Machine-learning estimates, not calculations

| Crystal | Symmetry | System | Theory | Remark | Transition level above valence band (-3/-5) [eV] |
|---|---|---|---|---|---|
| HfO₂ | Pca2₁, No. 29 | sodium–vacancy defect pair (Na_{Hf}–Vac_{Hf}) | estimated HSE06 hybrid DFT | shallow levels aren't counted | 2.27 |